Estimates, from a fitted model

YSScO2 [Cmc2_1, no. 36] / ML-estimated band gap / 4.40 electron-volts

Take the ML-estimated Young's modulus of Si0.04Ge0.96 to be 116 GPa.